Machine-learning estimates, not calculations

ML-estimated HSE06 run on alpha-quartz SiO2, O_i-Si_i pair finished: complex binding energy with E_F at the valence band's top = 0.85 eV
ML-HSE06 run on bixbyite Sc2O3, Y_Sc substitution next to Zr substituting for Sc finished: binding energy (positive if they attract) (Y_Sc(0) + Zr_Sc(+1) → Y_Sc–Zr_Sc(+1)) = 0.06 eV
ML-predicted HSE06 run on orthorhombic Si2N2O, substitutional Cl on the N site adjacent to N at a site normally held by O finished: binding energy (Fermi level at the conduction band's bottom) = -0.77 eV
surrogate HSE06 run on polar orthorhombic HfO2, lutetium on the hafnium site next to niobium at a hafnium site (remark: shallow levels aren't counted) finished: -1/-2 thermodynamic level (from VBM) = 4.7 eV
surrogate HSE06 run on ZB InP, W at a site normally held by In paired with Se at a site normally held by P at nearest-neighbour distance (remark: shallow levels aren't counted) finished: ε(+3/+2) referenced to the valence band edge = 0.01 eV
surrogate HSE06 run on wurtzite AlN, nearest-neighbour pair of Sr on the Al sublattice and As at a site normally held by N finished: energy released by the reaction As_N(+1) + Sr_Al(+1) → As_N–Sr_Al(+2) = 2.03 eV
surrogate r2SCAN run on Al2O3 [C2/m], interstitial Ni diffusion, θ-phase, charge +1 finished: migration barrier = 0.18 eV
ML-HSE06 run on hafnon, HfSiO4, single Mn atom replacing Si directly beside the Ni interstitial (remark: shallow levels aren't counted) finished: transition level above valence band (0/-1) = 3.77 eV
ML-predicted HSE06 run on diamond, Ti interstitial with charge +2 finished: migration energy = 2.37 eV
surrogate r2SCAN run on NiSi2, Si-site Ga with an adjacent Si vacancy, fluorite-type finished: migration barrier = 1.72 eV
ML-HSE06 run on A-type La2O3, extra Cr atom between lattice sites in the first coordination shell of Cd on the La sublattice (remark: shallow levels aren't counted) finished: transition level above valence band (-1/-2) = 4.78 eV
surrogate HSE06 run on cubic BAs, C on As's site next to Zr on B's site finished: binding energy evaluated at the valence band's top = 1.2 eV
estimated HSE06 run on silicon, silicon vacancy paired with a nickel atom at an interstitial site finished: binding energy (positive if they attract) (between neutral defects) = 1.33 eV
ML-estimated HSE06 run on 4H-SiC, interstitial vanadium next to a vacant C site finished: binding energy (positive if they attract) (Fermi level at mid-gap) = 3.17 eV
surrogate HSE06 run on litharge-type SnO, In_Sn-In_Sn complex finished: fixed-charge binding energy for In_Sn(-1) + In_Sn(-1) → In_Sn–In_Sn(-2) = -0.23 eV
estimated HSE06 run on bulk 2H-WSe2, diffusing In interstitials [+3] finished: long-range migration barrier = 1.44 eV
ML-estimated HSE06 run on wurtzite GaN, Y substituting for Ga paired with a single F interstitial at nearest-neighbour distance finished: binding energy of the pair in charge state +1 = 0.55 eV
surrogate HSE06 run on α-BeO, Sb_Be-Sr_Be complex finished: binding energy for E_F pinned at mid-gap = 0.25 eV
ML-HSE06 run on zinc-blende GaP, Re_Ga-Te_P pair finished: binding energy (positive if they attract) (Re_Ga(+1) + Te_P(+1) → Re_Ga–Te_P(+2)) = -0.16 eV
surrogate HSE06 run on CuAu-I ordered InGaAs2 [P-4m2], C on As's site next to Nb on Ga's site, an ordered alloy finished: binding energy (positive if they attract) (between neutral defects) = 0.81 eV
surrogate r2SCAN run on ZrO2, diffusing Fe interstitials, q = +4, monoclinic finished: hopping barrier for long-range diffusion = 2.79 eV
ML-estimated r2SCAN run on rock-salt TaC, Bi substituting Ta and migrating via a Ta vacancy finished: migration enthalpy = 4.97 eV
ML-predicted HSE06 run on rhombohedral perovskite LaAlO3, Lu on La's site next to P on La's site (remark: shallow levels aren't counted) finished: charge transition level (-2/-3) below the conduction band minimum = 0.37 eV
ML-r2SCAN run on SnO2, +1 state of diffusing Co interstitials, rutile finished: migration barrier = 0.5 eV
ML-estimated HSE06 run on alpha-quartz GeO2, Mn at a site normally held by Ge and one N atom in place of a host O atom on neighbouring sites finished: Fermi-level-dependent binding energy at the host's own trapped hole's level = -0.43 eV
ML-estimated r2SCAN run on germanium, +2 state of Mn atom at an interstitial site finished: migration barrier = 0.51 eV
estimated HSE06 run on zircon-type ZrSiO4, C_Si-Sr_Zr complex finished: binding energy of the complex formed via C_Si(+1) + Sr_Zr(0) → C_Si–Sr_Zr(+1) = 1.11 eV
ML-r2SCAN run on rock-salt ZrN, La_N + V_N complex finished: diffusion barrier = 3.97 eV
ML-predicted HSE06 run on wurtzite ZnO [P63mc], Mo in place of one Zn atom next to S in place of one O atom (remark: shallow levels aren't counted) finished: +3/+2 ionization level above the VBM = 0.83 eV
ML-predicted r2SCAN run on SiGe [F-43m], migration of interstitial rhenium, ordered zinc-blende, charge +1 finished: migration barrier = 1.27 eV
estimated HSE06 run on MgO [Fm-3m], nitrogen interstitial beside a B_Mg substitution (remark: shallow levels aren't counted) finished: +3/+2 transition level relative to the CBM (downward) = 5.57 eV
ML-predicted HSE06 run on β-Si3N4 [P63/m], Ba on Si's site next to Ca on Si's site (remark: shallow levels aren't counted) finished: thermodynamic charge transition level (0/-1) from the valence band = 1.94 eV